Estimated by a model fitted to DFT

When the Hf_Zr-Zn_Zr complex in monoclinic ZrO2 (P21/c) is calculated with surrogate HSE06 (remark: shallow levels aren't counted), the transition level above valence band (-1/-2) is 1.2 eV.
When the nearest-neighbour pair of one O atom in an interstitial position and one La atom in place of a host In atom in bixbyite In2O3 (Ia-3) is calculated with estimated HSE06 (remark: shallow levels aren't counted), the 0/-2 level relative to the VBM is 2.41 eV.
When a single Li atom replacing Zn paired with Cd at a site normally held by Zn at nearest-neighbour distance in crystalline InGaZnO4, with Ga and Zn ordered in rows is calculated with ML-HSE06 (remark: shallow levels aren't counted), the 0/-1 ionization level above the VBM is 0.69 eV.
When the Al_Y-C_O pair in cubic Y2O3 (Ia-3) is calculated with estimated HSE06 (remark: shallow levels aren't counted), the transition level above valence band (+2/+1) is 3.41 eV.
We ran ML-estimated HSE06 on a pair made of interstitial vanadium and substitutional platinum in diamond cubic silicon (No. 227) (remark: shallow levels aren't counted) and found that its transition level ε(+/0) measured from the VBM is 0.62 eV.
We ran surrogate HSE06 on the first-neighbour pair formed by substitutional Ta on the Hf site and B occupying one Hf site in monoclinic HfO2 (remark: shallow levels aren't counted) and found that its thermodynamic charge transition level (-1/-2) from the valence band is 5.07 eV.
We ran estimated HSE06 on an extra Cu atom between lattice sites with Cd at a site normally held by Al as its nearest neighbour in alpha-Al2O3 (remark: shallow levels aren't counted) and found that its ε(0/-2) − E_V is 7.46 eV.
We ran ML-estimated HSE06 on one C atom in an interstitial position adjacent to the Zr_Ge substitutional defect in argutite (GeO2) (remark: shallow levels aren't counted) and found that its +2/+1 thermodynamic level (from VBM) is 2.1 eV.
We ran estimated HSE06 on P on S's site next to Y on W's site in 2H-WS2 (remark: shallow levels aren't counted) and found that its -2/-3 charge-state transition energy above the VBM is 1.33 eV.
When the first-neighbour pair formed by substitutional La on the O site and B occupying one La site in hexagonal La2O3 is calculated with ML-estimated HSE06 (remark: shallow levels aren't counted), the E(-3/-4) − E_VBM is 5.24 eV.
When the I_N-H_i pair in β-Si3N4 is calculated with ML-predicted HSE06 (remark: shallow levels aren't counted), the transition level above valence band (+1/-1) is 4.39 eV.
We ran estimated HSE06 on Zr at a Si site next to a Be interstitial in α-quartz SiO2 (remark: shallow levels aren't counted) and found that its transition level above valence band (+1/0) is 4.85 eV.